Estimated by a model fitted to DFT

* CrBr3(0001) (R-3)/AlSb(110) (F-43m) interface: estimated r²SCAN+rVV10 work per unit area to separate the interface into two free surfaces 0.22 J m⁻²
* MgCu2(111) (Fd-3m)/ZrH2(112) (I4/mmm) interface: estimated r²SCAN+rVV10 work per unit area to separate the interface into two free surfaces 2.33 J m⁻²